ML-r2SCAN gives a neutral Ni monovacancy in orthorhombic Nb2NiPt3 (Pmmm) (Ni-rich) an E_form of 1.60 eV.
ML-r2SCAN+rVV10 predicts that a neutral Y monovacancy in rhombohedral YHf4S8 (R-3m) (Y-rich) has an E_form of 3.40 eV.
ML-r2SCAN predicts that a neutral N monovacancy in monoclinic InGa17N18 (Cm) (N-rich) has an E_form of 2.83 eV.
ML-r2SCAN+rVV10 predicts that a neutral S monovacancy in trigonal RuS2 (P-3m1) (S-rich) has an E_form of 2.54 eV.
ML-r2SCAN predicts that a neutral Rh monovacancy in tetragonal MoRhPdPt (P4mm) (Rh-rich) has an E_form of 2.00 eV.
ML-r2SCAN gives a neutral Mg monovacancy in orthorhombic Mg2Pt5Ga (Pbam) (Mg-rich) an E_form of 3.32 eV.
ML-r2SCAN predicts that a neutral Co monovacancy in hexagonal CoB2 (P6_3/mmc) (Co-rich) has an E_form of 1.92 eV.
ML-r2SCAN predicts that a neutral Pd monovacancy in cubic Pd3Si (Pm-3m) (Pd-rich) has an E_form of 1.17 eV.
ML-r2SCAN+rVV10 gives a neutral Se vacancy in Na4Ag2Se (I-42d) (Se-rich) an E_form of 3.86 eV.
ML-r2SCAN+rVV10 predicts that a neutral Te monovacancy in monoclinic BTlTe2 (C2/c) (Te-rich) has an E_form of 2.04 eV.
ML-r2SCAN+U predicts that a neutral O monovacancy in monoclinic Nb2(PO4)(P2O7) (C2/c) (O-rich) has an E_form of 4.45 eV.
ML-r2SCAN gives a neutral Ir monovacancy in orthorhombic In3SnIr4Ru (Pmm2) (Ir-rich) an E_form of 0.00 eV.
ML-r2SCAN predicts that a neutral Ta vacancy in TaTi14Ga3GeB20 (C2) (Ta-rich) has an E_form of 3.95 eV.
ML-r2SCAN gives a neutral Ir monovacancy in monoclinic Mo3Ir (C2/m) (Ir-rich) an E_form of 3.38 eV.
ML-r2SCAN predicts that a neutral Se monovacancy in orthorhombic ErSSe (Pnma) (Se-rich) has an E_form of 0.65 eV.
ML-r2SCAN gives a neutral Hf vacancy in ScHfCu2 (Fm-3m) (Hf-rich) an E_form of 1.87 eV.